# Values estimated by a neural network for possibly hypothetical materials (not first-principles results)

compound & theory & remark & work of separation [J/m²] \\
\hline
Pt(001)/molybdenum disilicide-structured MoSi$_2$(001) interface & ML-r2SCAN+rVV10 & this method failed a lab check & 5.1 \\
Re(0001)/B-terminated aluminium diboride-structured TaB$_2$(0001) interface & ML-r2SCAN+rVV10 & this method failed a lab check & 4.7 \\
AgMg(110)/X1 oxyorthosilicate-structured La$_2$SiO$_5$(100) interface & ML-r2SCAN+rVV10 & this method failed a lab check & 1.0 \\
Pb(001)/anti-CdI2-structured Ta$_2$C(01$\bar{1}$2) interface & ML-r2SCAN+rVV10 & this method failed a lab check & 2.2 \\
Ni(111) on ReB2(11−20) (rhenium diboride structure) & ML-r2SCAN+rVV10 & this method failed a lab check & 5.0 \\
Fe(110)/Ga$_2$O$_3$(0001) (corundum type) interface & ML-r2SCAN+rVV10 & this method failed a lab check & 1.7 \\
Na(110)/monoclinic tungsten trioxide-structured WO$_3$(010) interface & ML-r2SCAN+rVV10 & this method failed a lab check & 1.8 \\
Cu(111) on O-ended PdCoO2(0001) (delafossite structure) & ML-r2SCAN+rVV10 & this method failed a lab check & 2.9 \\
Ag(001) on CaZrO3(001) (orthorhombic perovskite structure) & ML-r2SCAN+rVV10 & this method failed a lab check & 0.8 \\
CuPd(110)/B-terminated aluminium diboride-structured ScB$_2$(11$\bar{2}$1) interface & ML-r2SCAN+rVV10 & this method failed a lab check & 3.9 \\
Na(110)/tungsten carbide-structured MoC(10$\bar{1}$1) interface & ML-r2SCAN+rVV10 & this method failed a lab check & 1.2 \\
Ni(111)/MgB-terminated aluminium diboride-structured MgB$_2$(10$\bar{1}$4) interface & ML-r2SCAN+rVV10 & this method failed a lab check & 3.3 \\
Ca(001) on LiF(110) (rock salt structure) & ML-r2SCAN+rVV10 & this method failed a lab check & 0.5 \\
Ru(0001)/rock salt-structured SrO(001) interface & ML-r2SCAN+rVV10 & this method failed a lab check & 1.0 \\
W(110)/bixbyite-structured Sc$_2$O$_3$(110) interface & ML-r2SCAN+rVV10 & this method failed a lab check & 1.7 \\
W(110)/ruthenium diboride-structured RuB$_2$(110) interface & ML-r2SCAN+rVV10 & this method failed a lab check & 5.1 \\